compound  symmetry  theory  predicted onset–gap separation (E_onset − E_gap) [eV]
AlCoTeO6  C2  ML-r2SCAN+U shifted to the HSE06 gap  0.129
Cs3UPaCl2F10  P-1  ML-r2SCAN+U shifted to the HSE06 gap  2.147
K6CrRhF12  C2/m  ML-r2SCAN+U shifted to the HSE06 gap  1.151
K2CaBr4  Pnma  ML-r2SCAN+rVV10 shifted to the HSE06 gap  0.088
Sr2W3O9  P21  ML-r2SCAN+U shifted to the HSE06 gap  0.198
CuSc5Te8  P2221  ML-r2SCAN+rVV10 shifted to the HSE06 gap  0.320
Ba2GeAs2  P21/c  ML-r2SCAN+rVV10 shifted to the HSE06 gap  0.283
Sn2Ta2O8(SeO4)  Cc  ML-r2SCAN shifted to the HSE06 gap  0.381
KAlVF6  P312  ML-r2SCAN+U shifted to the HSE06 gap  2.018
Na2CuAlO4  P2/m  ML-r2SCAN+U shifted to the HSE06 gap  0.378
C11H12AgClN2  P-1  ML-r2SCAN+rVV10 shifted to the HSE06 gap  0.086
Tl2SnF5  Cm  ML-r2SCAN+U+rVV10 shifted to the HSE06 gap  0.262
ScFe2Ag2B3O10  P-3m1  ML-r2SCAN+U shifted to the HSE06 gap  0.095
Tl2NpI4F2  C2/m  ML-r2SCAN+rVV10 shifted to the HSE06 gap  0.250
Rb3SnF8  I-42m  ML-r2SCAN shifted to the HSE06 gap  0.083
Na4CdTeO6  C2  ML-r2SCAN shifted to the HSE06 gap  0.710
TaP4Gd4Cl5  P-1  ML-r2SCAN+rVV10 shifted to the HSE06 gap  0.186
C12P8Br2RuN4  P-1  ML-r2SCAN+rVV10 shifted to the HSE06 gap  0.136
V4Cu3H3F21  I-4  ML-r2SCAN+U shifted to the HSE06 gap  0.051
FrCoAlF6  Imma  ML-r2SCAN+U shifted to the HSE06 gap  1.444
VOCl (vanadium oxymonochloride)  P4/nmm  ML-r2SCAN shifted to the HSE06 gap  0.183
RbNaZrGeF10  P-31c  ML-r2SCAN shifted to the HSE06 gap  0.105
Hf9Sn3Se14O7  Pnma  ML-r2SCAN shifted to the HSE06 gap  0.374
K2SrSiSe4  I-42m  ML-r2SCAN shifted to the HSE06 gap  0.516
MgF3  Cmcm  ML-r2SCAN shifted to the HSE06 gap  0.037
BaZnOsO6  P312  ML-r2SCAN shifted to the HSE06 gap  0.286
Cs2BaI2Cl2  I4/mmm  ML-r2SCAN+rVV10 shifted to the HSE06 gap  0.107
C18H13BrO2  P-1  ML-r2SCAN+rVV10 shifted to the HSE06 gap  0.053
Tl2GeI2Cl2  I4/mmm  ML-r2SCAN+rVV10 shifted to the HSE06 gap  0.034
Rb5ScO4  Pmmn  ML-r2SCAN shifted to the HSE06 gap  0.723
K9Np3Zn3HgSe13  Pca21  ML-r2SCAN+rVV10 shifted to the HSE06 gap  0.081
Y6Sn4Se17  P-1  ML-r2SCAN shifted to the HSE06 gap  0.173